Surrogate-model predictions

* Rh(001) on WSi2(110) (molybdenum disilicide structure): estimated r2SCAN+rVV10 (remark: this method has passed no lab check, and failed one on pairs that react) W_sep 5.3 J/m^2
* Pm-3m YAg(111) on Pm-3m VTc(111): estimated r2SCAN+rVV10 W_sep 3.4 J/m^2
* P-6m2 WN(0001) on Pnnm Pd2B(101): estimated r2SCAN+rVV10 W_sep 5 J/m^2
* Ti5Si3(10-10) grown on In(110): estimated r2SCAN+rVV10 W_sep 2.6 J/m^2